Machine-learning estimates for possibly hypothetical materials (not calculations)

[ML-r2SCAN+U] Na3U4O12 (space group R-3): mh = 45 m₀
[ML-r2SCAN] Ca5O15Ta4 (space group No. 165), (10-16)-oriented surface: E_surf = 1.2 J m-2
[ML-r2SCAN+rVV10] Im-3m Mo(100) on Fd-3m TiW(100) [bcc (100)] (remark: this method failed a lab check): work of separation = 6.3 J m-2
[ML-r2SCAN] LaYInSi (space group Amm2): compression modulus = 65 GPa
[an ML model of the study of adsorption in HSE06+D4 (starting from r2SCAN's structures)] Ca4Cd3Hf8O24Zn (space group No. 2), (001)-oriented surface: fluorine adsorption energy E_ads at the HSE06-D4 level = 1.9 eV
[ML-r2SCAN] AcCuBi3IO7 (space group P4/mmm): mh = 1.1 m₀
[ML-r2SCAN+D3] amorphous As45Ga55 (remark: a learned potential made the glass): ΔEf = -0.4 eV atom⁻¹
[ML-r2SCAN] AsHfPd2 (space group No. 64) (remark: without LO-TO splitting): top zone-centre optical mode = 232 1/cm
[ML-r2SCAN+rVV10 with HSE06 band edges] I-42m Cu2CdGeSe4(001) on P63/mmc MoTe2(0001): Ev(film) - Ev(substrate) = 0.3 eV
[ML-r2SCAN with hybrid band edges] film of a-B2S3 on InGaAs2 (remark: a learned potential made the glass; this method failed a lab check): electron barrier height = 2.9 eV
[ML-r2SCAN+rVV10] a-Fe0.47B0.35N0.08H0.1 (2.647 g/cm3) (remark: a learned potential made the glass): Young's modulus of elasticity = 312 GPa
[ML-r2SCAN] C2CsO12Ti3Y (space group No. 2), T/K = 300: kL (no isotope scattering) = 1.7 W/(m·K)
[ML-r2SCAN] a-Fe0.53Si0.04B0.43 (remark: a learned potential made the glass): mass density (ρ) = 6.6 g cm⁻³
[ML-r2SCAN] Se4SrTb2 (space group No. 63): rigidity modulus = 27 GPa
[ML-r2SCAN] Ca3O7Pb2 (space group No. 139): CBM effective mass = 0.4 m₀
[ML-r2SCAN] ZnGeSiO5 (space group P21), (100) surface: E_surf = 0.8 J m-2